Q: What does ML-r²SCAN+rVV10 give for ML GeS supported on Ta (110)?
A: The unrelaxed work of separation is 5.1 J/m².

Q: What does ML-r²SCAN+rVV10 give for ML antimonene supported on IrO₂ (110)?
A: The unrelaxed work of separation is 2.4 J/m².

Q: What does ML-r²SCAN+rVV10 give for ML WS₂ supported on NbSe₂?
A: The unrelaxed work of separation is 0.3 J/m².

Task: estimate the ML-r²SCAN+rVV10 result for ML WSSe (Se side down) supported on ZrSiTe.
Answer: unrelaxed work of separation 0.3 J/m²

Task: estimate the ML-r²SCAN+rVV10 result for ML Sb₂Te₃ supported on WSi₂ (110).
Answer: unrelaxed work of separation 1.4 J/m²

Q: What does ML-r²SCAN+rVV10 give for ML GaS supported on TiN (100)?
A: The unrelaxed work of separation is 0.7 J/m².

Task: estimate the ML-r²SCAN+rVV10 result for monolayer antimonene on AuAl2(111).
Answer: unrelaxed work of separation 0.9 J/m²

Task: estimate the ML-r²SCAN+rVV10 result for ML MoSi₂N₄ supported on NbN (100).
Answer: unrelaxed work of separation 0.7 J/m²

Task: estimate the ML-r²SCAN+rVV10 result for ML SnO supported on TaSe₂.
Answer: unrelaxed work of separation 0.2 J/m²

Q: What does ML-r²SCAN+rVV10 give for ML PtSe₂ supported on TiSe₂?
A: The unrelaxed work of separation is 0.3 J/m².

Task: estimate the ML-r²SCAN+rVV10 result for ML InSe supported on Cu₃Au (111).
Answer: unrelaxed work of separation 0.7 J/m²

Q: What does ML-r²SCAN+rVV10 give for ML MoSi₂N₄ supported on Al (110)?
A: The unrelaxed work of separation is 0.3 J/m².

Task: estimate the ML-r²SCAN+rVV10 result for ML Sb₂Te₃ supported on HfTe₂.
Answer: unrelaxed work of separation 0.2 J/m²

Task: estimate the ML-r²SCAN+rVV10 result for ML ZrS₂ supported on Pd (110).
Answer: unrelaxed work of separation 1.8 J/m²

Task: estimate the ML-r²SCAN+rVV10 result for ML SnS₂ supported on Ru (112̄0).
Answer: unrelaxed work of separation 7.4 J/m²

Task: estimate the ML-r²SCAN+rVV10 result for ML Sb₂Te₃ supported on Ag (111).
Answer: unrelaxed work of separation 0.8 J/m²

Q: What does ML-r²SCAN+rVV10 give for ML BiOI supported on Rh (110)?
A: The unrelaxed work of separation is 1.1 J/m².

Task: estimate the ML-r²SCAN+rVV10 result for monolayer ZrSe2 on Sb(01-12).
Answer: unrelaxed work of separation 0.4 J/m²

Task: estimate the ML-r²SCAN+rVV10 result for ML BiOI supported on TiTe₂.
Answer: unrelaxed work of separation 0.2 J/m²

Q: What does ML-r²SCAN+rVV10 give for ML PtS₂ supported on 1T-TaS₂?
A: The unrelaxed work of separation is 0.3 J/m².

Task: estimate the ML-r²SCAN+rVV10 result for ML GeSe supported on W (111).
Answer: unrelaxed work of separation 4.7 J/m²

Q: What does ML-r²SCAN+rVV10 give for ML TiS₃ supported on ZrTe₂?
A: The unrelaxed work of separation is 0.3 J/m².

Task: estimate the ML-r²SCAN+rVV10 result for monolayer Bi2Te3 on Au(111).
Answer: unrelaxed work of separation 0.7 J/m²

Q: What does ML-r²SCAN+rVV10 give for ML InSe supported on NbN (100)?
A: The unrelaxed work of separation is 1.5 J/m².